Rough figures, taken from calculations and perturbed at random

formula, space group, case, theory, remark, pairing energy (positive if bound) for Fermi energy at mid-gap [eV]
monoclinic HfO2, No. 14, complex formed by Ca on the Hf site and F at an interstitial site (Ca_Hf–F_i), approximate hybrid DFT (HSE06), Ca_Hf–F_i can rearrange into a lower defect; F_i can rearrange into a lower defect, 0.09